Surrogate-model predictions

Crystal & Method & Remark & W$_{sep}$ [J m-2] \\
\hline
In(101) (I4/mmm) on a Ca$_{3}$V$_{2}$O$_{8}$(11$\bar{2}$) (C2/m) substrate & ML-predicted r2SCAN+rVV10 & this method failed a lab check: work of separation & 0.51 \\